Neural-network predictions (not simulated directly):

FeSr₂Ge₂O₇ (P4̄2₁m) / ML-r2SCAN+U / E(VB) − E(VB−1) in the spin channel of the valence-band maximum: 0.931 eV
Y₃BO₃N₂ (R3m), (0001) surface / ML-r2SCAN+U / azimuthally averaged tensile surface stress: 2.55 N/m
InAuBa₂Te₅ (P4₂/mnm) / ML-r2SCAN+rVV10 / electronic DOS g(EF): 0.198 per eV per atom
AlIn₇Si₄As₄Pt₂₈ (Pmm2) / ML-DFT-r2SCAN / average imaginary part of the interband relative permittivity (800–2500 nm): 42.1